Source of all values: a machine-learned model estimating the named method's output, not calculations or measurements. Some random noise has been added.

Within ML-predicted HSE06, the defect binding energy (pair and separate parts all uncharged, positive means bound) for an extra Fe atom between lattice sites and Ni on the Si sublattice in adjacent positions in the SiGe, ordered as zinc blende (the real alloy is random) lattice comes to about 2.0 eV.
ML-predicted r2SCAN | the amorphous HfSiO4/Si(001) interface with substitutional Sb (remark: an idealized interface; a learned potential made the glass) | interfacial dopant segregation energy | -0.45 eV
Using ML-predicted HSE06, we find that the binding energy (energy released when two neutral defects form a neutral pair) for substitutional Mo on the Sc site directly beside Cl at a site normally held by O in bixbyite Sc2O3 is about 0.6 eV.
In the ML-predicted r2SCAN description of one Hf atom in an interstitial position at the buried interface of Cr3Si-covered SiGe(110) (remark: an idealized interface), the segregation energy (best interface site versus semiconductor bulk, negative values favour pile-up) is -3.5 eV.
This section concerns a single In vacancy in InGaZnO4 (P2/m) after capturing one Cr atom in an interstitial position, whose neutral complex binding energy in ML-predicted HSE06 is 9.2 eV.
Result for a complex of one vacancy and one Se and three P on adjoining lattice sites in germanium, ML-predicted HSE06 level, total binding energy (neutral cluster relative to all its separate neutral parts, positive if bound): 6.6 eV.
When the first-neighbour pair formed by the Br_Ge substitutional defect and the Ge vacancy in SiGe, ordered as zinc blende (the real alloy is random) is treated with ML-predicted HSE06, the neutral-state binding energy is about 3.0 eV.
For a complex of one vacancy and four Be on adjoining lattice sites in Ge (Fd-3m) after capturing one Mn atom in an interstitial position (remark: all defects neutral), we find the ML-predicted HSE06 interstitial trapping energy to be 2.05 eV.
Note on the nearest-neighbour pair of a single Mg atom replacing Ge and the vanadium interstitial in SiGe (F-43m) (remark: all defects neutral): defect-defect binding energy with ML-predicted HSE06 is 2.0 eV.
If you need the defect binding energy (pair and separate parts all uncharged, positive means bound) for the first-neighbour pair formed by F on the O sublattice and substitutional H on the O site in rutile SnO2, ML-predicted HSE06 gives 0.9 eV.
At the ML-predicted r2SCAN level, the solute segregation energy (energy with the dopant at its preferred interface site less that with it in the semiconductor) for Au at an interstitial site at the buried interface of NiSi (MnP type)-covered SiGe(110) (remark: an idealized interface) is about -2.5 eV.
Entry for a single B atom replacing Si at an interface site in the YIr/Si(001) stack (remark: an idealized interface): ML-predicted r2SCAN best-site segregation energy (interface minus semiconductor interior) = about -0.6 eV.
In the case of Be at a site normally held by In next to substitutional B on the In site in bixbyite In2O3 (remark: all defects neutral), the pair binding energy from ML-predicted HSE06 is 0.4 eV.
The predicted relaxed work of separation (impurity left on the energetically preferred surface) for Zn(0001)/corundum-type Al2O3(0001) with an amount of Zr equivalent to 3/4 ML between film and substrate (remark: this method failed a lab check: a work of adhesion's change between two substrates), using ML-predicted r2SCAN+rVV10, is 2.8 J/m².
